Surrogate-model predictions

Calculations on Ti migration by the interstitial mechanism in Si [Fd-3m] (diamond-cubic, charge +2) with ML-estimated DFT (r2SCAN) yield a migration barrier of 1.48 eV. With ML-estimated hybrid DFT (HSE06), we obtain for Si on Al's site next to interstitial Co in α-Al2O3 [R-3c] a binding energy (positive if they attract) (Si_Al(+1) + Co_i(+2) → Si_Al–Co_i(+3)) of -0.79 eV. Calculations on tungsten interstitial migration in 4H-silicon carbide (q=+2) with ML-DFT (r2SCAN) yield a migration barrier of 2.54 eV. Calculations on the (N_O + Cd_Hf) complex in polar orthorhombic hafnium oxide [No. 29] with ML-hybrid DFT (HSE06) yield a binding energy (positive if they attract) (Cd_Hf(-2) + N_O(+2) → Cd_Hf–N_O(0)) of 1.5 eV.